{"compound": "ClF₃MgRa", "space_group": "Amm2", "method": "ML-hybrid DFT (HSE06)", "estimated bandgap energy [eV]": 7.23}
{"compound": "Al₄GaPd₂", "space_group": "R3̄m", "system": "neutral aluminum vacancy (V(Al)), Al-rich conditions", "method": "ML-DFT (r2SCAN)", "ΔE_f [eV]": 1.57}
{"compound": "H₄In₇Na₂Nb₃O₂₀", "space_group": "Cmm2", "method": "ML-DFT (r2SCAN)", "static dielectric constant": 18.8}
{"compound": "amorphous Y₁₉.₅B₁₄.₈Hf₄.₇O₆₀.₉", "method": "ML-r2SCAN+rVV10", "remark": "a learned potential made the glass", "E_form [eV/atom]": -3.43}
{"compound": "RaMgF4", "space_group": "Cmcm", "system": "F vacancy", "method": "ML-hybrid DFT (HSE06)", "remark": "further charges may be stable", "(+/0) donor level above the valence band [eV]": 7.35}
{"compound": "Hf solute in Au at 900 K", "method": "ML-DFT (r2SCAN)", "segregation free energy at grain boundaries (ΔF_seg) [eV]": -0.15}
{"compound": "amorphous Nb₂₀.₇Ba₁₃.₈O₆₅.₅", "method": "ML-r2SCAN+rVV10", "remark": "a learned potential made the glass", "E_form [eV/atom]": -3.09}
{"compound": "amorphous Sb43As10Sn20Se27", "method": "ML-r2SCAN+rVV10", "remark": "a learned potential made the glass", "Young modulus [GPa]": 31.0}